Crystal, Space group, Theory, Remark, Top optical phonon [cm⁻¹]
Sr8V7B16PO48, P-1, ML-r²SCAN+U, without LO-TO splitting, 1404